Machine-learning estimates, not calculations

- C2/c Cu6Sn5(100) on I-42d CuInSe2(110): surrogate r2SCAN+rVV10 (remark: this method failed a lab check: work of separation) work per unit area to separate the interface into two free surfaces 0.9 J/m2
- TmTl (100)/Mg<sub>2</sub>Si (111) stack: surrogate r2SCAN+rVV10 (remark: this method failed a lab check: work of separation) work per unit area to separate the interface into two free surfaces 1.6 J/m2
- LuMg (100)/Zr (0001) stack: surrogate r2SCAN+rVV10 work per unit area to separate the interface into two free surfaces 2.8 J/m2
- ZrSi<sub>2</sub> (001)/PbS (100) stack: surrogate r2SCAN+rVV10 (remark: this method failed a lab check: work of separation) work per unit area to separate the interface into two free surfaces 1.1 J/m2
- CaMg<sub>2</sub>N<sub>2</sub> (0001)/Rb<sub>2</sub>PtC<sub>2</sub> (11-20) stack: surrogate r2SCAN+rVV10 work per unit area to separate the interface into two free surfaces 0.6 J/m2
- molybdenum disilicide-structured WSi<sub>2</sub> (101)/Pt<sub>3</sub>Sn (111) interface: surrogate r2SCAN+rVV10 (remark: this method has passed no lab check, and failed one on pairs that react) reversible work per unit area to separate the interface into two free surfaces 3.3 J/m2
- rhombohedral trifluoride-structured AlF<sub>3</sub> (01−12)/K (110) interface: surrogate r2SCAN+rVV10 (remark: this method failed a lab check: a work of adhesion's change between two substrates) reversible work per unit area to separate the interface into two free surfaces 0.6 J/m2
- P63/mmc Nb4AlC3(0001) on Cmcm Nb2B3(010): surrogate r2SCAN+rVV10 work per unit area to separate the interface into two free surfaces 4.2 J/m2
- P-62m TaN(11-20) on Cmcm SrSn(010): surrogate r2SCAN+rVV10 work per unit area to separate the interface into two free surfaces 1.4 J/m2
- Fm-3m Ni(111) on P-3m1 La2O2S(0001): surrogate r2SCAN+rVV10 (remark: this method failed a lab check: work of separation) work per unit area to separate the interface into two free surfaces 1.3 J/m2
- PtTe (0001)/GeF<sub>2</sub> (101) stack: surrogate r2SCAN+rVV10 (remark: this method failed a lab check: work of separation) work per unit area to separate the interface into two free surfaces 0.2 J/m2
- MnP-structured PdSi (011)/Ag (001) interface: surrogate r2SCAN+rVV10 (remark: this method has passed no lab check, and failed one on pairs that react) reversible work per unit area to separate the interface into two free surfaces 2.2 J/m2
- TbN (100)/HfS<sub>3</sub> (001) stack: surrogate r2SCAN+rVV10 work per unit area to separate the interface into two free surfaces 0.9 J/m2
- SrO (100)/Cu<sub>3</sub>VS<sub>4</sub> (110) stack: surrogate r2SCAN+rVV10 work per unit area to separate the interface into two free surfaces 0.9 J/m2
- KErS<sub>2</sub> (0001)/Na<sub>2</sub>Se (111) stack: surrogate r2SCAN+rVV10 work per unit area to separate the interface into two free surfaces 0.5 J/m2
- Sb<sub>2</sub>S<sub>3</sub> (100)/Sr<sub>3</sub>V<sub>2</sub>O<sub>8</sub> (01-12) stack: surrogate r2SCAN+rVV10 work per unit area to separate the interface into two free surfaces 0.4 J/m2